Estimated by a model fitted to DFT

Compound; Theory; Remark; Ideal work of separation [J m⁻²]
Pm-3m LaPb3(110) on Fm-3m Ir(100); ML-predicted r2SCAN+rVV10; -; 3.47
cubic Au(111) on hexagonal RhTe(10-11); ML-predicted r2SCAN+rVV10; -; 1.86
Cmce Ga(001) on Fm-3m YB12(100); ML-predicted r2SCAN+rVV10; -; 2.05
Cmcm ZrSi2(010) on I41/a BaMoO4(001); ML-predicted r2SCAN+rVV10; this method failed a lab check: work of separation; 1.55